Calculated results with some random noise added

alpha-Al2O3 in R-3c, single Ge atom replacing Al directly beside La substituting for Al by approximate HSE06 => binding energy (positive if they attract) (between neutral defects) -0.54 eV
zinc-blende GaAs in F-43m, As_Ga-Sn_Ga pair by approximate HSE06 => neutral complex dissociation energy 0.19 eV
4H-SiC, B substituting for Si immediately neighbouring one Al atom in place of a host Si atom by approximate HSE06 => binding energy (positive if they attract) (Al_Si(0) + B_Si(0) → Al_Si–B_Si(0)) 0.48 eV
hafnon, HfSiO4, Ti on Hf's site by approximate HSE06 => E(-1/-2) − E_VBM 6.33 eV
bulk 2H-WS2, Mo substituting for W paired with O substituting for S by approximate HSE06 => neutral binding energy -0.08 eV
fluorite CaF2, complex of the calcium vacancy and an extra, interstitial fluorine atom by approximate HSE06 (remark: the host may rearrange around v_Ca–F_i(+2); the host may rearrange around v_Ca–F_i(+1)) => ε(+2/+1) − E_V 0.9 eV
β-Si3N4, nearest-neighbour pair of an empty N lattice site and the P_Si substitutional defect by approximate HSE06 (remark: P_Si–v_N can rearrange into a lower defect) => transition level above valence band (0/-3) 3.96 eV
monoclinic HfO2, S substituting for O paired with W in place of one Hf atom by approximate HSE06 (remark: a level of S_O–W_Hf may be missing) => transition level above valence band (+1/0) 3.06 eV
GaP in F-43m, B interstitial [+1], zinc-blende by approximate r2SCAN => migration barrier (in all three dimensions) 1.19 eV
orthorhombic Si2N2O, interstitial H and substitutional N on the O site on neighbouring sites by approximate HSE06 => binding energy for E_F pinned at mid-gap 3.38 eV
zincite (ZnO), complex of Ga on the Zn site and a missing O atom by approximate HSE06 => charge-neutral pair binding energy -0.53 eV
La2O3 in P-3m1, Ge migration by the interstitial mechanism, hexagonal, charge 0 by approximate r2SCAN (remark: The lowest form's or the saddle's largest moves, in the smaller cell and then in HSE06, add up to over 0.8 Å, so HSE06's value is less sure) => migration barrier (within the (0 0 1) plane) 0.6 eV
monoclinic Ga2O3, Al on Ga's site next to In on Ga's site by approximate HSE06 => neutral binding energy 0.21 eV
Hf0.5Zr0.5O2 in hafnia's polar orthorhombic form, with Hf and Zr in alternate (001) planes, nearest-neighbour pair of the Sc-on-Hf substitution and the Sc-on-Hf substitution by approximate HSE06 (remark: the host may rearrange around Sc_Hf–Sc_Hf(+1); the host may rearrange around Sc_Hf(+1)) => energy lowering upon pairing, Sc_Hf(0) + Sc_Hf(+1) → Sc_Hf–Sc_Hf(+1) 0.86 eV
Sc2O3 in Ia-3, Ag migration by the interstitial mechanism, bixbyite, charge +1 by approximate r2SCAN => migration barrier (in all three dimensions) 1.47 eV
diamond cubic Si in Fd-3m, nearest-neighbor pair of a H atom at an interstitial site and a Sb_Si substitution by approximate HSE06 => binding energy (positive if they attract) (between neutral defects) 1.18 eV